README: all listed values are machine-learned estimates of what the stated method would give and should not be cited as calculations or measurements. Some random noise has been added.

The predicted E_bind (neutral defects, positive if bound) for Bi on O's site next to interstitial Ru in HfSiO4 (I41/amd), using surrogate HSE06 hybrid DFT, is 4.39 eV.
Question: For the Pd (001)/rock salt-type CaO (001) boundary decorated with boron at a coverage of 0.50 ML (remark: this method failed a lab check: a work of adhesion's change between two substrates), what is the work of separation (relaxed, with the impurity staying on whichever surface gives the lower energy) in surrogate r2SCAN+rVV10? Answer: 1.94 J m-2.
Based on surrogate r2SCAN meta-GGA, the interfacial segregation energy (energy at the preferred interface site, taking the semiconductor interior as zero) for interstitial gold at the interface that SiGe (001) forms with Yb3Ge5 (remark: an idealized interface) is estimated at -3.97 eV.
Within surrogate HSE06 hybrid DFT, the Eb (> 0 is attractive) for neutral pair from neutral constituents for the Ag–C complex (Ag_i–C_i) in silicon-I comes to about 1.2 eV.
We consider the Sr (111)/ζ-Fe2N-type V2C (111) interface after the addition of oxygen at an areal density of 10.5 nm^-2 (remark: not checked against measurements), for which the surrogate r2SCAN meta-GGA relaxed separation work is about 1.5 J m-2.
Applied to the germanium-vacancy pair (Ge_Zn–Vac_O) in InGaZnO4 (P2/m, an ordered alloy), surrogate HSE06 hybrid DFT gives the pair binding energy (neutral pair from neutral constituents, energy cost of separating the pair) as 0.5 eV.
We consider indium at a substitutional site neighboring nitrogen at a substitutional site in diamond cubic Si, for which the surrogate HSE06 hybrid DFT binding energy for neutral defects (energy cost of separating the pair) is 2.26 eV.
Surrogate r2SCAN meta-GGA | aluminum at an interstitial site at the boundary between Si (001) and a film of a-La0.8Si0.2O1.6 (remark: an idealized interface; a learned potential made the glass) | dopant segregation energy (best interface site relative to the semiconductor interior, negative if the interface is preferred) | -0.8 eV
